Predictions of a model fitted to DFT for known or invented materials (not calculations):

With ML-r2SCAN+U, we obtain for ScV(NO4)2 [C2] a bandgap pressure coefficient α_P of 1 meV/GPa. Calculations on Sc2TaPt3Sb3 [Cc] with ML-r2SCAN meta-GGA yield a bandgap pressure coefficient α_P of 9 meV/GPa. With ML-r2SCAN+rVV10, we obtain for InMoO4(O2) [C2/c] a bandgap pressure coefficient α_P of -6 meV/GPa. Calculations on BaSc3AsSe7 [P21/m] with ML-r2SCAN meta-GGA yield a bandgap pressure coefficient α_P of -9 meV/GPa. With ML-r2SCAN+rVV10, we obtain for Cd14SnTe16 [I-42m] a bandgap pressure coefficient α_P of 49 meV/GPa. Calculations on Mg2VO3(AsO4) [Cm] with ML-r2SCAN meta-GGA yield a bandgap pressure coefficient α_P of 14 meV/GPa. With ML-r2SCAN meta-GGA, we obtain for Na3I2Cl [P4mm] a bandgap pressure coefficient α_P of 133 meV/GPa. Calculations on sodium bromide (NaBr) [P63mc] with ML-r2SCAN meta-GGA yield a bandgap pressure coefficient α_P of 110 meV/GPa. Calculations on FrCrP2O7 [P21/c] with ML-r2SCAN+U yield a bandgap pressure coefficient α_P of 48 meV/GPa. With ML-r2SCAN+U, we obtain for CoSn2O5 [Cmcm] a bandgap pressure coefficient α_P of 20 meV/GPa. With ML-r2SCAN+U, we obtain for La2CaAsO6 [P21/c] a bandgap pressure coefficient α_P of -3 meV/GPa. Calculations on ZnIn2Se3S [P1] with ML-r2SCAN meta-GGA yield a bandgap pressure coefficient α_P of 29 meV/GPa.